Predictions of a model fitted to DFT

A (10-2)-oriented surface of H4LuNa (space group P2_1/c) was studied in ML-DFT (r2SCAN), where its surface energy σ equals 0.40 J/m².
Within ML-DFT (r2SCAN), the GaAs(110)/RhSi interface is found to have an interfacial energy γ of 1.26 J/m².
Within ML-r2SCAN+rVV10 with HSE06 band edges, Fm-3m LiCl(100) on Fd-3m Ge(100), fit 3 is found to have a ΔE_v (LiCl relative to Ge) of -3.85 eV.
amorphous nickel-titanium-silicon-boron (51 at.% Ni, 17 at.% Ti, 20 at.% Si and 12 at.% B) was studied in ML-DFT (r2SCAN) (remark: a learned potential made the glass; the modulus is about 15% above a fully relaxed glass's), where its modulus of elasticity in tension equals 156 GPa.